Calculated results with some random noise added

formula, space group, system, functional, remark, result
CaF2, Fm-3m, "0 state of Si in interstitial configuration, fluorite-type", approximate r2SCAN, -, activation energy for migration (in all three dimensions) 0.34 eV
polar orthorhombic HfO2, -, first-neighbour pair formed by the C_O substitutional defect and La substituting for Hf, approximate HSE06, the host may rearrange around C_O–La_Hf(+5); C_O–La_Hf(+5) may not be converged, +5/+1 level below the conduction band minimum 3.79 eV
cubic Y2O3, Ia-3, Al_Y-Ge_Y pair, approximate HSE06, some electrons of Al_Y–Ge_Y(-5) may be the host's own; Al_Y–Ge_Y(-5) may not be converged; some electrons of Ge_Y(-3) may be the host's own, binding energy when E_F lies at the conduction band's bottom 0.57 eV
4H-SiC, -, complex of boron on the carbon site and substitutional germanium on the silicon sublattice, approximate HSE06, -, +1/0 thermodynamic level (from VBM) 0.15 eV
C, Fd-3m, Ge at a C site next to a Mg atom occupying a C site, approximate HSE06, -, distance of the 0/-1 level below the conduction band 0.79 eV
diamond cubic Si, -, Bi_Si-F_i complex, approximate HSE06, -, ε(+2/0) referenced to the valence band edge -0.15 eV
alpha-Al2O3, -, hafnium atom occupying an aluminum site next to interstitial hydrogen, approximate HSE06, -, transition level for -1/-2 relative to the VBM 7.69 eV
CuAu-type InGaAs2, -, "nearest-neighbor pair of S replacing an As atom and substitutional Be on the Ga sublattice, an ordered alloy", approximate HSE06, -, binding energy (Fermi level at the valence band's top) 0.08 eV
SiGe, F-43m, "Ar_i in charge state 0, ordered zinc-blende", approximate HSE06, -, long-range migration barrier (in all three dimensions) 1.59 eV
wurtzite AlN, -, complex of Ga at an Al site and a vacancy on the Al site, approximate HSE06, Ga_Al–v_Al can rearrange into a lower defect; v_Al can rearrange into a lower defect, reaction energy gain for Ga_Al(0) + v_Al(-1) → Ga_Al–v_Al(-1) 0.35 eV
HfZrO4, Pc, "Ta replacing a Hf atom, an ordered alloy", approximate HSE06, -, transition level below conduction band (+1/0) 0.7 eV
bulk hexagonal BN, -, mobile interstitial Ge in the +2 charge state, approximate HSE06, -, energy barrier for diffusion (excluding formation) (within the (0 0 1) plane) 0.75 eV
periclase (MgO), -, nearest-neighbor pair of a Li_Mg substitution and F on the O site, approximate HSE06, -, stabilization energy of the pair in F_O(+1) + Li_Mg(-1) → F_O–Li_Mg(0) 1.06 eV
"hafnon, HfSiO4", -, Si on Hf's site next to Ti on Hf's site, approximate HSE06, -, stabilization energy of the pair in Si_Hf(+1) + Ti_Hf(0) → Si_Hf–Ti_Hf(+1) 0.21 eV
α-quartz SiO2, -, single Si vacancy and S on the O sublattice on neighbouring sites, approximate HSE06, -, thermodynamic charge transition level (0/-2) from the valence band 5.62 eV
zinc-blende GaAs, -, N_As-Li_i complex, approximate HSE06, -, binding energy when E_F lies at mid-gap -0.39 eV
zircon (ZrSiO4), -, complex of a phosphorus atom occupying a silicon site and a vacant oxygen site, approximate HSE06, -, binding energy (positive if they attract) (P_Si(-1) + v_O(-2) → P_Si–v_O(-3)) 1.75 eV
β-Ga2O3, -, first-neighbour pair formed by Ge at a site normally held by Ga and F on the O sublattice, approximate HSE06, -, +2/0 charge-state transition energy above the VBM 3.05 eV
2H-WS2, -, 1NN complex of Cl on the S sublattice with substitutional N on the S site, approximate HSE06, -, association energy for Cl_S(+1) + N_S(-1) → Cl_S–N_S(0) 0.26 eV
hexagonal La2O3, P-3m1, complex of a hafnium atom occupying a lanthanum site and a hydrogen interstitial, approximate HSE06, a level of Hf_La(0) may be missing, binding energy (positive if they attract) (between neutral defects) 3.61 eV
BeO, -, "Ge in interstitial configuration [0], wurtzite", approximate HSE06, -, migration barrier (within the (0 0 1) plane) 0.88 eV
zincite (ZnO), -, 1NN complex of Li on the Zn sublattice with substitutional S on the O site, approximate HSE06, Li_Zn–S_O(+5) can rearrange into a lower defect; Li_Zn–S_O(+5) may not be converged; Li_Zn–S_O(+3) has rearranged away from the named sites; Li_Zn–S_O(+3) may not be converged, distance of the +5/+3 level below the conduction band 2.26 eV
wurtzite GaN, -, carbon replacing a nitrogen atom next to cadmium at a gallium site, approximate HSE06, -, binding energy (positive if they attract) (between neutral defects) 1.37 eV
InGaZnO4, P2/m, "Li on Zn's site next to Zn on Ga's site, an ordered alloy", approximate HSE06, -, binding energy (positive if they attract) (Li_Zn(-1) + Zn_Ga(0) → Li_Zn–Zn_Ga(-1)) -0.37 eV